crystal, space group, system, method, remark, result
W2MgLi2O8, No. 2, -, ML-r2SCAN, -, m_h 3.9 m₀
non-crystalline SiNbWOx (Si:Nb:W = 37:32:31), -, -, ML-r2SCAN+rVV10, a learned potential made the glass, E_form -2.59 eV/atom
"non-crystalline Zr–Sb–Se (8 at.% Zr, 14 at.% Sb and 78 at.% Se)", -, -, ML-r2SCAN+rVV10, a learned potential made the glass, E_form -0.22 eV/atom
RbLiS2O7, P-1, (001) surface, ML-r2SCAN, -, ionization potential (IP) 7.40 eV
Be3ScPSe3, Pmc21, -, ML-HSE06, -, estimated bandgap energy 1.95 eV
Ga2Ag2Se3S, No. 5, point defect Li_Ga, "an ML model of the study of a defect (r2SCAN, against HSE06's band edges)", further charges may be stable, ΔE_f of the defect at midgap under optimal growth conditions for its formation 1.12 eV
TaBa3NaO6, No. 167, "V_Ta migration, ion charge: 1, path: the easiest", ML-r2SCAN on a learned potential's paths, -, migration energy ΔE_m 3.04 eV
Sr6AgIn3, P21/m, (100) surface, ML-r2SCAN+rVV10, -, E_vac − E_F 2.77 eV